We used a machine-learned model to estimate what the named method would give for every value below; these are not calculations or measurements. Some random noise has been added.

With ML-predicted r2SCAN, the segregation energy (final minus initial energy as the dopant leaves the semiconductor interior for the best interface site) for Ti$_2$Cu$_3$ on Si (001) with the Pt interstitial at the interface (remark: an idealized interface) is -3.3 eV.
For Rh (111) on SrHfO$_3$ (001) with N at an areal density of 5.3 nm^-2 between them (remark: this method failed a lab check: a work of adhesion's change between two substrates), we find the ML-predicted r2SCAN+rVV10 relaxed adhesion energy (work per area to split the interface, minimized over which surface keeps the impurity) to be about 1.2 J m⁻².
The value we adopt for the ML-predicted r2SCAN segregation energy per atom (most stable interface position minus a position inside the semiconductor) of interstitial Pd at the plane of contact between Cu and Si (110) (remark: an idealized interface) is -1.5 eV.
The ML-predicted HSE06 data give the association energy for neutral defects (energy cost of separating the pair) for the Li–Ta complex (Li<sub>i</sub>–Ta<sub>B</sub>) in cubic BN (No. 216) as about -0.35 eV.
We report the ML-predicted r2SCAN work of adhesion (energy per area to part the interface into relaxed surfaces, leaving the impurity where the energy is lower) for W$_2$B (101) coated with Sb (0001), with 6.9e14 atoms/cm² of N at the boundary (remark: not checked against measurements) as 0.0 J m⁻².
